Learned estimates of DFT results.

Q: What does ML-HSE give for amorphous Si48Ta37Al15 oxide (remark: a learned potential made the glass)?
A: The predicted energy gap including band tails is 4.94 eV.

Q: What does ML-HSE give for glassy Sr/Y/Al-doped SiO2 (8 cation % Sr, 7 cation % Y and 6 cation % Al) (remark: a learned potential made the glass)?
A: The predicted energy gap including band tails is 5.78 eV.

Task: estimate the ML-HSE result for amorphous Si76Ta12Sr12 oxide (remark: a learned potential made the glass).
Answer: predicted energy gap including band tails 5.20 eV

Q: What does ML-r²SCAN give for amorphous Y51Si49 oxide (remark: a learned potential made the glass)?
A: The predicted energy gap including band tails is 4.62 eV.

Q: What does ML-r²SCAN+D3 give for amorphous Ge29Ga12S52Se7 (remark: a learned potential made the glass)?
A: The predicted E_g (without band tails) is 2.06 eV.

Task: estimate the ML-r²SCAN+D3 result for glassy silicon-arsenic-selenium (9 at.% Si, 34 at.% As and 57 at.% Se) (remark: a learned potential made the glass).
Answer: predicted E_g (without band tails) 1.85 eV

Q: What does ML-HSE give for amorphous Si70Ce27Y3 oxide (remark: a learned potential made the glass)?
A: The predicted energy gap including band tails is 4.59 eV.

Task: estimate the ML-r²SCAN+D3 result for amorphous As25Sc16Te59 (remark: a learned potential made the glass).
Answer: predicted E_g (without band tails) 1.17 eV

Q: What does ML-HSE give for glassy Ti-doped Al2O3 (15 cation % Ti) (remark: a learned potential made the glass)?
A: The predicted energy gap including band tails is 4.48 eV.

Task: estimate the ML-HSE result for glassy Al25.8Si12.7O55.9N5.5 (remark: a learned potential made the glass).
Answer: predicted energy gap including band tails 4.74 eV

Task: estimate the ML-HSE result for glassy germanium-antimony-selenium-sulfur (10 at.% Ge, 30 at.% Sb, 7 at.% Se and 53 at.% S) (remark: a learned potential made the glass).
Answer: predicted E_g (without band tails) 2.48 eV

Task: estimate the ML-r²SCAN result for glassy Ta13.9Mg11.1Si9.7O65.3 (remark: a learned potential made the glass).
Answer: predicted energy gap including band tails 3.91 eV

Q: What does ML-HSE give for glassy gallium-germanium-tellurium-sulfur (14 at.% Ga, 9 at.% Ge, 6 at.% Te and 71 at.% S) (remark: a learned potential made the glass)?
A: The predicted E_g (without band tails) is 2.18 eV.

Task: estimate the ML-HSE result for glassy Mg22Ta18O45.5N14.4 (remark: a learned potential made the glass).
Answer: predicted energy gap including band tails 3.80 eV

Task: estimate the ML-HSE result for amorphous Si55Sr30Sc15 oxynitride with 22% N (remark: a learned potential made the glass).
Answer: predicted energy gap including band tails 4.40 eV

Task: estimate the ML-HSE result for glassy tellurium-sulfur (77 at.% Te and 23 at.% S) (remark: a learned potential made the glass).
Answer: predicted E_g (without band tails) 1.22 eV